Hf$_{4}$Mg$_{2}$O (010) surface (space group Pbam) by ML-DFT (r2SCAN) => workfunction 3.53 eV
(La$_{2}$O$_{3}$)$_{0.416}$(SiO$_{2}$)$_{0.4}$(Sc$_{2}$O$_{3}$)$_{0.184}$ glass by ML-hybrid DFT (HSE06) (remark: a learned potential made the glass) => predicted E$_{g}$ including tail states 5.36 eV
Ag2Hg2CdBe3Al2Te10 (space group C2) by ML-DFT (r2SCAN) => electronic contribution to the dielectric constant from r2SCAN 8.4
TiN(110)/single-layer InSe contact by ML-r2SCAN+rVV10 with HSE06 band edges (remark: this method failed a lab check) => Schottky barrier to the conduction band 0.64 eV
Sc$_{2}$GeAs (010) surface (space group Cmcm) by ML-r2SCAN+rVV10 => surface formation energy 0.93 J/m²
Rb$_{3}$Ga$_{2}$H$_{9}$ (space group P6$_{3}$/mmc) by ML-DFT (r2SCAN) => effective hole mass 2.43 m₀
amorphous As11Zr8S70Te11 by ML-r2SCAN+rVV10 (remark: a learned potential made the glass) => formation energy relative to the pure elements -0.16 eV/atom
BiNAu$_{2}$ (space group Immm) by ML-r2SCANh (remark: without LO-TO splitting) => maximum zone-center phonon frequency (no LO-TO splitting) 732 cm-1
Al$_{4}$Sn$_{2}$I$_{2}$O$_{11}$ (space group Pmma) by ML-r2SCAN, without spin-orbit coupling, over all directions => electron effective mass m* 0.57 m₀
Sr$_{6}$SeS$_{5}$ (space group C2/m), S-site N by ML-r2SCAN+rVV10 with HSE06 band edges (remark: further charges may be stable) => ε(+/0) − E$_{v}$ 0.72 eV
AlP(110) (F$\bar{4}$3m) on CaCd$_{2}$P$_{2}$(0001) (P$\bar{3}$m1) by ML-r2SCAN+rVV10 with HSE06 band edges => valence band offset (film relative to the substrate) -0.82 eV
Sr$_{2}$Ti$_{6}$O$_{13}$ (space group C2/m), Sr vacancy diffusion, ion charge: 2, path: the easiest by ML-HSE06 on a learned potential's paths => migration energy 2.43 eV
C$_{4}$F$_{8}$Br$_{4}$SSe (space group P$\bar{1}$) by ML-r2SCAN+rVV10 => electron effective mass m* 7.0 m₀
V$_{3}$Sn(111) (Pm$\bar{3}$n) covered by KF(100) (Fm$\bar{3}$m) by ML-r2SCAN+rVV10 (remark: this method failed a lab check) => separation work 0.94 J/m²
Al$_{2}$Ge$_{5}$C$_{5}$N$_{2}$ (space group R3m) by ML-DD-r2SCANH => predicted electronic band gap 2.67 eV
β-Al$_{0.25}$In$_{0.25}$Ga$_{1.5}$O$_{3}$/β-Ga$_{0.5}$Al$_{1.5}$O$_{3}$, (010) orientation, at the in-plane lattice constant of β-Al$_{0.5}$In$_{0.5}$GaO$_{3}$ by an ML model of a dielectric-dependent hybrid + spin-orbit coupling (remark: this method failed a lab check) => valence band offset (first layer relative to the second layer) 0.16 eV